Estimated by a model fitted to DFT

| compound | symmetry | system | functional | remark | result |
|---|---|---|---|---|---|
| polar orthorhombic HfO2 | Pca21 | Ta–S complex (Ta_Hf–S_O) | ML-predicted hybrid DFT (HSE06) | shallow levels aren't counted | (+3/+5) level relative to the valence band maximum 1.28 eV |
| monoclinic ZrO2 | P21/c | Cl on O's site next to Lu on Zr's site | ML-estimated hybrid DFT (HSE06) | shallow levels aren't counted | (+2/+4) level relative to the valence band maximum 0.33 eV |
| θ-Al2O3 | C2/m | B on Al's site next to La on Al's site | ML-hybrid DFT (HSE06) | shallow levels aren't counted | (+1/+2) level relative to the valence band maximum 0.2 eV |